Estimates, from a fitted model

For each compound: ML-estimated high-frequency dielectric constant; ML-estimated enthalpy of formation from the elements [eV atom⁻¹]; ML-estimated band-gap energy [electronvolts]; ML-estimated T_m [K]
SrBiAgSe2S, 9.8 -0.94 1.05 1122
LiNiF₃, 2.18 -2.61 5.41 1261
Pb0.86Cu0.14Se, 16.0 -0.46 0.57 1061
CuK₄S₁₀, 4.28 -0.71 1.92 705
AlTlS₂, 6.0 -1.02 2.74 1148
As₀.₉₅Bi₀.₀₅, 25.0 -0.01 0.69 831
BrF, 3.67 -0.58 2.71 250
Tm₃Co₂Br₁₃, 3.62 -1.60 3.05 821